{"formula": "tetragonal Ba4Sb2O(001) deposited on trigonal BaMg2Bi2(10-11)", "xc": "ML-r2SCAN+rVV10", "shortest film–substrate distance [angstrom]": 2.87}
{"formula": "orthorhombic Pd3S(110) deposited on hexagonal boron nitride (0001)", "xc": "ML-r2SCAN+rVV10", "shortest film–substrate distance [angstrom]": 2.69}
{"formula": "Fm-3m YB12(110) on Fm-3m SrS(100), fit 2", "xc": "ML-r2SCAN+rVV10", "shortest film–substrate distance [angstrom]": 2.03}
{"formula": "cubic lanthanum hexaboride (111) deposited on orthorhombic Sr2SnS4(100)", "xc": "ML-r2SCAN+rVV10", "shortest film–substrate distance [angstrom]": 2.24}
{"formula": "orthorhombic Ag3Sn(001) deposited on hexagonal LaCu2(10-11)", "xc": "ML-r2SCAN+rVV10", "shortest film–substrate distance [angstrom]": 2.59}
{"formula": "cubic Ni3Ge(111) deposited on tetragonal Ba2ZnN2(001)", "xc": "ML-r2SCAN+rVV10", "shortest film–substrate distance [angstrom]": 2.36}
{"formula": "trigonal germanium dioxide (10-10) deposited on monoclinic lanthanum tantalate (100)", "xc": "ML-r2SCAN+rVV10", "shortest film–substrate distance [angstrom]": 1.78}
{"formula": "cubic Cu3VS4(110) deposited on cubic silicon(110)", "xc": "ML-r2SCAN+rVV10", "shortest film–substrate distance [angstrom]": 2.22}
{"formula": "tetragonal molybdenum disilicide (110) deposited on cubic titanium nickel tin (110)", "xc": "ML-r2SCAN+rVV10", "shortest film–substrate distance [angstrom]": 2.34}
{"formula": "orthorhombic Cu3Sn(001) deposited on hexagonal ZrNi3(10-10)", "xc": "ML-r2SCAN+rVV10", "shortest film–substrate distance [angstrom]": 2.42}
{"formula": "monoclinic alumina(100) deposited on rhombohedral HgIn(11-20)", "xc": "ML-r2SCAN+rVV10", "shortest film–substrate distance [angstrom]": 2.86}
{"formula": "trigonal MgBe2N2(0001) deposited on cubic calcium oxide (100)", "xc": "ML-r2SCAN+rVV10", "shortest film–substrate distance [angstrom]": 1.75}
{"formula": "cubic boron arsenide (111)B deposited on trigonal praseodymium oxysulfide (0001)", "xc": "ML-r2SCAN+rVV10", "shortest film–substrate distance [angstrom]": 1.36}
{"formula": "cubic palladium(100) deposited on cubic cesium lead fluoride (100)", "xc": "ML-r2SCAN+rVV10", "shortest film–substrate distance [angstrom]": 2.30}
{"formula": "tetragonal lead titanate (100) deposited on cubic holmium oxide (100)", "xc": "ML-r2SCAN+rVV10", "shortest film–substrate distance [angstrom]": 1.81}
{"formula": "tetragonal copper zinc germanium selenide (001) deposited on orthorhombic YGe(111)", "xc": "ML-r2SCAN+rVV10", "shortest film–substrate distance [angstrom]": 2.34}
{"formula": "tetragonal tin(IV) fluoride (001) deposited on cubic boron nitride (110)", "xc": "ML-r2SCAN+rVV10", "shortest film–substrate distance [angstrom]": 1.68}
{"formula": "tetragonal Gd2BiO2(001) deposited on orthorhombic BaCu2Se2(100)", "xc": "ML-r2SCAN+rVV10", "shortest film–substrate distance [angstrom]": 2.82}
{"formula": "P21/m TiS3(10-1) on P63/mmc NiSb(10-10)", "xc": "ML-r2SCAN+rVV10", "shortest film–substrate distance [angstrom]": 2.76}
{"formula": "cubic MgPd(110) deposited on tetragonal iridium oxide (110)", "xc": "ML-r2SCAN+rVV10", "shortest film–substrate distance [angstrom]": 1.98}
{"formula": "orthorhombic potassium trisulfide (010) deposited on cubic HfMo2(100)", "xc": "ML-r2SCAN+rVV10", "shortest film–substrate distance [angstrom]": 2.37}
{"formula": "indium monoselenide (0001) (P63/mmc) deposited on cubic lithium antimonide (110)", "xc": "ML-r2SCAN+rVV10", "shortest film–substrate distance [angstrom]": 2.78}
{"formula": "trigonal BaMg2P2(10-11) deposited on cubic barium stannate (100)", "xc": "ML-r2SCAN+rVV10", "shortest film–substrate distance [angstrom]": 2.08}
{"formula": "monoclinic niobium diarsenide (20-1) deposited on trigonal silica(01-11)", "xc": "ML-r2SCAN+rVV10", "shortest film–substrate distance [angstrom]": 1.88}
{"formula": "P42/nmc Zn3P2(100) on F-43m LiZnN(110)", "xc": "ML-r2SCAN+rVV10", "shortest film–substrate distance [angstrom]": 1.94}
{"formula": "cubic iron(100) deposited on orthorhombic Sr2PdO3(101)", "xc": "ML-r2SCAN+rVV10", "shortest film–substrate distance [angstrom]": 1.92}
{"formula": "tetragonal copper gallium sulfide (101) deposited on tetragonal germanium dioxide (100)", "xc": "ML-r2SCAN+rVV10", "shortest film–substrate distance [angstrom]": 1.96}
{"formula": "hexagonal ZrNi3(10-10) deposited on hexagonal cadmium selenide (10-10)", "xc": "ML-r2SCAN+rVV10", "shortest film–substrate distance [angstrom]": 2.38}
{"formula": "rhombohedral RbLuSe2(10-14) deposited on rhombohedral cesium germanium iodide (11-20)", "xc": "ML-r2SCAN+rVV10", "shortest film–substrate distance [angstrom]": 3.22}
{"formula": "cubic ruthenium aluminide (110) deposited on hexagonal tungsten carbide (10-10)", "xc": "ML-r2SCAN+rVV10", "shortest film–substrate distance [angstrom]": 1.95}
{"formula": "cubic ThRh3(100) deposited on tetragonal zirconia(001)", "xc": "ML-r2SCAN+rVV10", "shortest film–substrate distance [angstrom]": 2.15}
{"formula": "cubic indium arsenide (111)A deposited on orthorhombic Pd3S(111)", "xc": "ML-r2SCAN+rVV10", "shortest film–substrate distance [angstrom]": 2.41}